Machine-learning estimates, not calculations

We ran ML-estimated HSE06 on F at an O site beside Be on the Hf site in polar orthorhombic HfO2 in Pca21 and found that its binding energy with pair and constituents neutral is 5.13 eV.